- Pm-3m PrMg(100) on Fd-3m NdMg2(100): ML-r2SCAN+rVV10 (remark: this method failed a lab check) work of separation W_sep 1.71 J m-2
- BaMgNd14 (space group Amm2): ML-DFT (r2SCAN) (remark: 4f levels left out) predicted band gap 0.00 eV
- CsSm(CO3)2 (space group C2/c), N on O's site, in the growth that favours it most: ML-r2SCAN with HSE06 band edges (remark: further charges may be stable) formation energy with the Fermi level at midgap 2.47 eV
- AlTeF (space group Pnnm), F vacancy: ML-DD-RSH-CAM (remark: further charges may be stable) (0/-1) thermodynamic transition level above the valence band edge 2.89 eV
- Ba8PtAg2 (space group C2/m): ML-DFT (r2SCAN) rigidity modulus 5.8 GPa
- AlPd2Zn (space group Fm-3m), (110) surface plane: ML-DFT (r2SCAN) surface energy per unit area 1.33 J m-2
- Ce4Cl4O3 (space group Pmm2), (100) surface plane, from the bulk band edges: ML-hybrid DFT (HSE06) ionization potential (IP) 4.16 eV
- AuInO5Pu (space group P4212): ML-r2SCAN+rVV10 predicted band gap 0.81 eV